Surrogate-model predictions

F-43m ZnTe(111)B on R-3m KLaS2(0001) was studied in ML-predicted r2SCAN+rVV10, where its work of separation equals 0.53 J/m².

Within ML-predicted r2SCAN+rVV10, a β′-NbRu(101)/cubic Laves phase PrPt2(110) stack is found to have a work of separation of 3.7 J/m².